# Machine-learning estimates for materials that may not exist

crystal & method & specific interfacial energy [J/m²] \\
\hline
LaPd₅ contact on AlSb(110) & ML-r2SCAN & -0.62 \\
ZrNi₃ contact on GaN(101̄0) & ML-r2SCAN & 1.06 \\
Ni₄B₃ contact on Si(111), with interfacial Sn & ML-r2SCAN & 0.66 \\
Ag₃Sb contact on Ga₂AsSb(001) & ML-r2SCAN & 0.51 \\
NbCrN contact on Cd₂SeTe(001) & ML-r2SCAN & 0.04 \\
HfC contact on GaAs(110) & ML-r2SCAN & 0.73 \\
Cr contact on ZnS(110) & ML-r2SCAN & 1.71 \\
YIn₃ contact on InAs(001) & ML-r2SCAN & 0.13 \\